Machine-learning estimates, not calculations

We ran ML-predicted r²SCAN+rVV10 on Fm-3m Ag(111) on Pm-3m Fe4N(100) and found that its interface separation energy is 2.89 J m⁻².
When a film of sodium(111) on lead(111) is calculated with ML-predicted r²SCAN+rVV10, the interface separation energy is 0.74 J m⁻².